Approximate values: calculated results with some random noise added.

For reference, the approximate r2SCAN+rVV10 work of separation for Sr(111) on C-ended Ti3AlC(001) (antiperovskite structure) is about 1.76 J m⁻².
The approximate r2SCAN+rVV10 functional places the work of separation for tetragonal TiAl3(112) deposited on c-BN(110) (remark: this method failed a lab check: work of separation) at about 1.91 J m⁻².
Applied to cubic TiW(100) [bcc (100)] deposited on tetragonal NbAs(001), approximate r2SCAN+rVV10 gives the work of separation as 4.53 J m⁻².
[approximate r2SCAN+rVV10] The work of separation for C2/c LaNbO4(010) on R-3m RbLaO2(10-14) is about 0.9 J m⁻².
The predicted work of separation for P-3m1 HfS2(0001) on R-3m Ba3P2O8(0001), using approximate r2SCAN+rVV10, is 0.74 J m⁻².
System: fcc Pd(111) deposited on trigonal Ta2C(01-11); functional: approximate r2SCAN+rVV10; work of separation: about 4.4 J m⁻².
Approximate r2SCAN+rVV10 | orthorhombic NiSi(011) deposited on tetragonal Ta3B2(100) | work of separation | 5.2 J m⁻²
Result for Fm-3m ThSe(100) on P4/nmm BaZrN2(001) (remark: this method failed a lab check: work of separation), approximate r2SCAN+rVV10 level, work of separation: 1.25 J m⁻².
